Estimates for ideal, clean interfaces

With ML-r2SCAN+rVV10, we obtain for P-6m2 TaN(10-10) on F-43m ZnTe(100) (remark: this method failed a lab check: work of separation) an ideal work of separation of 0.48 J/m².
Calculations on a film of tetragonal PdHg (111) on cubic CdF$_{2}$ (111) with ML-r2SCAN+rVV10 (remark: this method failed a lab check: work of separation) yield an ideal work of separation of 0.6 J/m².
With ML-r2SCAN+rVV10, we obtain for a film of cubic ScB$_{12}$ (110) on D03 LaMg$_{3}$ (100) an ideal work of separation of 3.35 J/m².
Calculations on a film of CsCl-type SmRh (100) on cubic LaZn (110) with ML-r2SCAN+rVV10 yield an ideal work of separation of 3.14 J/m².